{"compound": "CsPbBrCl2", "space_group": "P4/mbm", "system": "(211) surface", "method": "ML-r2SCAN+rVV10", "ionization potential [eV]": 5.76}
{"compound": "monoclinic C9H14BrNO (33-1) surface", "space_group": "Cc", "method": "ML-r2SCAN+rVV10", "ionization potential [eV]": 5.47}
{"compound": "monoclinic O9Ra5Si2 (001) surface", "space_group": "C2/m", "method": "ML-r²SCAN", "ionization potential [eV]": 3.33}
{"compound": "orthorhombic Rb2SeTe2 (101) surface", "space_group": "Pnma", "method": "ML-r²SCAN", "ionization potential [eV]": 3.93}
{"compound": "orthorhombic mercuric fluoride (HgF2)", "space_group": "Cmce", "system": "(110) surface plane", "method": "ML-r²SCAN", "ionization potential [eV]": 7.93}
{"compound": "monoclinic F2O4PbS (010) surface", "space_group": "P21/c", "method": "ML-r2SCAN+rVV10", "ionization potential [eV]": 9.16}
{"compound": "monoclinic GeI4Sr (20-3) surface", "space_group": "C2/m", "method": "ML-r2SCAN+rVV10", "ionization potential [eV]": 6.18}
{"compound": "monoclinic BeCd2S4Zn (010) surface", "space_group": "Pc", "method": "ML-r2SCAN+rVV10", "ionization potential [eV]": 6.41}
{"compound": "orthorhombic Cs2LuMg2ScTe6 (010) surface", "space_group": "Amm2", "method": "ML-r2SCAN+rVV10", "ionization potential [eV]": 2.79}
{"compound": "orthorhombic PbS3Ti (121) surface", "space_group": "Pnma", "method": "ML-r²SCAN", "ionization potential [eV]": 5.70}
{"compound": "K3TlF4", "space_group": "Amm2", "system": "(113) surface", "method": "ML-r2SCAN+rVV10", "ionization potential [eV]": 4.80}
{"compound": "CaSrPdTiO6", "space_group": "F-43m", "system": "(110) surface", "method": "ML-r²SCAN", "ionization potential [eV]": 6.32}
{"compound": "orthorhombic BaO4Tb2 (112) surface", "space_group": "Pnma", "method": "ML-r²SCAN", "remark": "4f levels left out", "ionization potential [eV]": 4.49}
{"compound": "trigonal CsN3Zr2 (0001) surface", "space_group": "P-3m1", "method": "ML-r²SCAN", "ionization potential [eV]": 1.21}
{"compound": "cubic GaNbO6Sr2 (311) surface", "space_group": "Fm-3m", "method": "ML-r²SCAN", "ionization potential [eV]": 5.37}
{"compound": "monoclinic LiMoO2 (131) surface", "space_group": "C2/m", "method": "ML-r²SCAN", "ionization potential [eV]": 2.98}